Estimates for ideal, clean interfaces

We ran ML-r²SCAN+rVV10 on Pm-3m TmIn3(110) on Fm-3m PtSn2(110) and found that its work of separation is 1.87 J/m².

When an I4/mmm Sr3Ti2O7(001)/P21 Te2O5(001) stack is calculated with ML-r²SCAN+rVV10, the work of separation is 0.52 J/m².

We ran ML-r²SCAN+rVV10 on ZrN(110) covered by Rh(111) (remark: this method has passed no lab check, and failed one on pairs that react) and found that its work of separation is 4.14 J/m².

We ran ML-r²SCAN+rVV10 on YB2(10−11) covered by Ti(0001) (remark: this method has passed no lab check, and failed one on pairs that react) and found that its work of separation is 3.48 J/m².

When a Cmcm CaAg(010)/Pm-3m NbRh3(100) stack is calculated with ML-r²SCAN+rVV10, the work of separation is 2.66 J/m².

We ran ML-r²SCAN+rVV10 on a Pm-3n Mo3Ga(110)/R3m InSe(0001) stack (remark: this method failed a lab check: work of separation) and found that its work of separation is 1.78 J/m².

We ran ML-r²SCAN+rVV10 on an I4/mcm W5Si3(110)/P-6m2 MoP(0001) stack and found that its work of separation is 4.97 J/m².

When a Fdd2 Y3Ge5(001)/Pm-3m SrTiO3(100) stack is calculated with ML-r²SCAN+rVV10 (remark: this method failed a lab check: work of separation), the work of separation is 1.13 J/m².

We ran ML-r²SCAN+rVV10 on P42/nmc HfO2(001) on F-43m AlP(100) and found that its work of separation is 1.09 J/m².

When a Fm-3m Pt(100)/R-3m PtCoO2(11-20) stack is calculated with ML-r²SCAN+rVV10, the work of separation is 2.71 J/m².

We ran ML-r²SCAN+rVV10 on a Cmcm CaTi2O4(001)/Pm-3m TiTc(100) stack and found that its work of separation is 2.63 J/m².

We ran ML-r²SCAN+rVV10 on NiGe(210) covered by CoAl(110) (remark: this method has passed no lab check, and failed one on pairs that react) and found that its work of separation is 2.79 J/m².

We ran ML-r²SCAN+rVV10 on Ca-terminated CaTiO3(010) covered by Sb(0001) (remark: this method failed a lab check: a work of adhesion's change between two substrates) and found that its work of separation is 0.4 J/m².

We ran ML-r²SCAN+rVV10 on a P63/m Nb3S4(10-10)/P4/mmm K2PtCl4(001) stack (remark: this method failed a lab check: work of separation) and found that its work of separation is 1.29 J/m².

We ran ML-r²SCAN+rVV10 on a Fd-3m LaRu2(100)/Fd-3m SrPd2(110) stack and found that its work of separation is 2.68 J/m².

When a P63mc Ru7B3(10-10)/P6/mmm ScB2(10-11) stack is calculated with ML-r²SCAN+rVV10, the work of separation is 4.3 J/m².